## triclinic Ba<sub>13</sub>Zn<sub>2</sub> intermetallic (space group P-1)
ML-r²SCAN results
average sound velocity: 1.4 km/s

## Ag3SbTe4 (space group Pmn21)
ML-r2SCAN+rVV10 results
average sound velocity: 1.5 km/s

## trigonal Zr<sub>3</sub>SnCN (space group P-3m1)
ML-r²SCAN results
average sound velocity: 4.2 km/s

## monoclinic AlV<sub>2</sub>GaCo<sub>4</sub>Ni<sub>3</sub> (space group Pm)
ML-r²SCAN results
average sound velocity: 3.9 km/s

## HoMnPS (space group P3m1)
ML-r2SCAN+rVV10 results
average sound velocity: 2.9 km/s

## trigonal europium tin ruthenium oxide (EuSnRuO<sub>6</sub>) (space group P-31c)
ML-r²SCAN results
average sound velocity: 3.3 km/s

## orthorhombic tantalum niobium silicide (Ta<sub>3</sub>Nb<sub>2</sub>Si<sub>3</sub>) (space group Immm)
ML-r²SCAN results
average sound velocity: 3.5 km/s

## orthorhombic Sr<sub>2</sub>Pd<sub>4</sub>AuSn<sub>3</sub> intermetallic (space group Cmc2<sub>1</sub>)
ML-r²SCAN results
average sound velocity: 1.6 km/s

## hexagonal Hf<sub>2</sub>RuZr<sub>3</sub> intermetallic (space group P6<sub>3</sub>/mmc)
ML-r²SCAN results
average sound velocity: 2.5 km/s

## rhombohedral barium ruthenium fluoride (BaRuF<sub>6</sub>) (space group R-3)
ML-r²SCAN results
average sound velocity: 2.4 km/s

## Ga2Ge3Se3 (space group R-3)
ML-r²SCAN results
average sound velocity: 2.5 km/s

## rhombohedral CdGa<sub>4</sub>Sb<sub>4</sub>Se (space group R3m)
ML-r2SCAN+rVV10 results
average sound velocity: 2.6 km/s